{"compound": "tetragonal Sc2OsGa", "space_group": "P4/mmm", "method": "ML-DFT-r2SCAN", "intraband plasma frequency [eV]": 4.72}
{"compound": "rhombohedral ScCl3", "space_group": "R-3", "method": "ML-r2SCAN+rVV10", "remark": "without LO-TO splitting", "top zone-centre optical mode [cm^-1]": 359}
{"compound": "single-layer PdSe2 in contact with ZrC (100)", "method": "ML-r2SCAN+rVV10", "unrelaxed work of separation W_sep [J/m^2]": 1.30}
{"compound": "monoclinic BTaO4", "space_group": "P2_1", "method": "ML-HSEsol", "ε_inf": 3.97}